Machine-learning estimates, not calculations

{"formula": "diamond (C)", "case": "H_i-Pd_C pair", "xc": "estimated DFT-HSE06", "remark": "shallow levels aren't counted", "transition level above valence band (+1/0) [eV]": 1.52}